Neural-network predictions for materials that may not exist

ML-r2SCAN+rVV10 predicts that the (101) face of Pt$_2$S$_4$Th (space group I4$_1$/a) has an ionization potential of 5.31 eV.
ML-r²SCAN predicts that the (311) face of AgBiBr$_6$Rb$_2$ (space group Fm$\bar{3}$m) has an ionization potential of 5.77 eV.
ML-r2SCAN+rVV10 gives the (010) face of Ag$_4$Ba$_3$Cu$_2$S$_{12}$Sn$_3$ (space group I222) an ionization potential of 5.36 eV.
ML-r²SCAN predicts that the (001) surface of Lu2Mn2O7 (space group P43212) has an ionization potential of 5.35 eV.
ML-r²SCAN predicts that the (13$\bar{4}$0) face of AlS$_7$TiY$_3$ (space group P6$_3$) has an ionization potential of 4.32 eV.
ML-r²SCAN predicts that the (110) face of CuF$_5$Pr (space group C2/c) (remark: 4f levels left out) has an ionization potential of 7.33 eV.
ML-r2SCAN+rVV10 predicts that the (001) face of Co$_4$Na$_5$O$_9$ (space group C2/m) has an ionization potential of 1.55 eV.
ML-r²SCAN gives the (010) face of ordered Mg$_{0.5}$Hg$_{0.25}$Cd$_{0.25}$S (space group Pmm2) an ionization potential of 6.48 eV.
ML-r2SCAN+rVV10 predicts that the (001) face of Cl$_2$InLaO$_2$ (space group P2$_1$/m) has an ionization potential of 7.88 eV.
ML-r2SCAN+rVV10 predicts that the (310) face of AuNaO$_4$SiZn (space group I$\bar{4}$) has an ionization potential of 5.14 eV.
ML-r²SCAN predicts that the (011) face of AsO$_{27}$Sb$_2$Ta$_9$ (space group Pnma) has an ionization potential of 6.49 eV.
ML-r²SCAN gives the (001) face of CrMnO$_3$ (space group Pnma) an ionization potential of 5.26 eV.